Rough figures, taken from calculations and perturbed at random.

Approximate r2SCAN (Ansatz, unrelaxed, k points: 4) puts the electron injection barrier shift for interstitial B in the amorphous film of an a-Ti0.33(Si,Ge)0.67/Si0.5Ge0.5 contact (site 2, coordinated by 1 Ti, sample 4) at -0.10 eV.
The predicted pair binding energy (neutral pair from neutral constituents, positive = bound) for a C substitutional on N paired with a Ga-site vacancy (CN–VGa) in wurtzite GaN (remark: C_N–v_Ga(0) can rearrange into a lower defect; C_N–v_Ga can rearrange into a lower defect), using approximate hybrid DFT (HSE06), is 3.19 eV.
We report the approximate hybrid DFT (HSE06) pair binding energy ((F_O-V_O)^{1+} from F_O^{1+} + V_O^{0}, positive = bound) for a F substitutional on O paired with an O-site vacancy (FO–VO) in monoclinic ZrO2 (P2_1/c) as about 0.04 eV.
Density functional theory with approximate DFT (r2SCAN) puts the substitutional impurity energy in the first atomic plane of germanium, referenced to the principal interfacial site for Al substituting for Ge or Si at the Ge/Si(001) heterointerface (2D concentration of 1.69×10¹⁴ atoms per cm²) at 0.2 eV.
For reference, the approximate DFT (r2SCAN) activation barrier for 3D migration (upper bound) for Ag interstitial migration in HfO2 (Pca2_1, polar orthorhombic, neutral charge state, unpaired electrons: 1) is 2.55 eV.
The approximate hybrid DFT (HSE06) data give the migration barrier along [0 0 1] for V_Zr-mediated Nb_Zr diffusion in ZrO2 (P2_1/c, monoclinic, 3- charge state) as 3.2 eV.
As for substitutional Bi on the As site at the In0.25Ga0.75As/GaAs(001) interface (2D concentration of 1.56×10¹⁴ atoms per cm²), the energy of segregation to the interface from within In0.25Ga0.75As with approximate hybrid DFT (HSE06) comes out at 0.0 eV.
For a system consisting of a PbI2/MoTe2 van der Waals heterostructure, the approximate r2SCAN+rVV10 with HSE06 band edges conduction band offset ΔEc (positive if lower in MoTe2) is -1.2 eV.
Using approximate hybrid DFT (HSE06), we find that the transition level ε(2+/1+) measured from the VBM for an Al substitutional on La paired with a Zr substitutional on La (AlLa–ZrLa) in hexagonal La2O3 (P-3m1) (remark: the host may rearrange around Al_La–Zr_La(+2)) is about 0.66 eV.
Our approximate hybrid DFT (HSE06) estimate of the pair binding energy (neutral pair from neutral constituents, positive = bound) for a Mg substitutional on In paired with a Si substitutional on In (MgIn–SiIn) in cubic InP (F-43m) is 1.57 eV.
Property: segregation free energy at grain boundaries (ΔF_seg); system: Ir dissolved in Co (hcp) at 750 K; approximate DFT (r2SCAN) value: -0.33 eV.
This section concerns Cl interstitial migration in Ga2O3 (C2/m, β-phase, 1+ charge state), whose migration barrier along [0 1 0] in approximate DFT (r2SCAN) is 0.56 eV.
Here the band offset shift (In0.5Al0.5As − In0.5Ga0.5As) for O in place of As at the interface of In0.5Al0.5As on In0.5Ga0.5As(001) (1.44×10¹⁴ per cm²) is given by approximate hybrid DFT (HSE06) as 0.02 eV.
For a system consisting of a P6_3mc MgTe(10-10)/F-43m BP(110) junction, the approximate r2SCAN+rVV10 work of separation W_sep is 0.82 J/m².
In approximate r2SCAN+rVV10 with HSE06 band edges, the Schottky barrier Φp associated with Pm-3m ZrRu(110) on top of Cc Cu2SnS3(010) (remark: this method failed a lab check: a barrier's change between two metals on one substrate) is 0.42 eV.
What does approximate hybrid DFT (HSE06) give for the transition level ε(0/1−) measured from the VBM of a F substitutional on O paired with an Al-site vacancy (FO–VAl) in theta-Al2O3? 1.5 eV.
